All results below come from a machine-learned surrogate that estimates what the named method would give; none is a calculation or measurement. Some random noise has been added.

Checked the ML-r2SCAN segregation energy (final minus initial energy as the dopant leaves the semiconductor interior for the best interface site) for the Y3Si5/Ge(110) heterointerface hosting a single Cu interstitial (remark: an idealized interface) and got -1.8 eV.
At the ML-r2SCAN level, the interfacial work of separation (both surfaces relaxed, impurity retained by the one that binds it more strongly) for Ag(111) bonded to Mo5Si3(101) (W5Si3 structure) with Cl impurities at 8.7e14 cm⁻² in between (remark: not checked against measurements) is 0.5 J/m².
Modelling Tl(0001) in contact with MnP-type PtSi(011) across an interface containing 1.0e15 atoms/cm² of H (remark: this method has passed no lab check, and failed one on pairs that react) with ML-r2SCAN+rVV10, one finds that the work of separation (relaxed separated slabs minus the joined interface, per unit area, with the impurity on its preferred side) is 0.6 J/m².
ML-HSE06 predicts the pairwise binding energy for the nearest-neighbour configuration of the Na_Ga substitutional defect and P at a site normally held by Sb in GaSb (F-43m) (remark: all defects neutral) to be about 0.76 eV.
Question: For an extra Ni atom between lattice sites at the CuSe2/Si(001) interface (remark: an idealized interface), what is the dopant segregation energy (best interface site relative to the semiconductor interior, negative if the interface is preferred) in ML-r2SCAN? Answer: -1.0 eV.
For a system consisting of one Li atom in an interstitial position at the Si(001) face beneath a layer of EuSi2 (remark: an idealized interface), the ML-r2SCAN segregation energy is -0.7 eV.
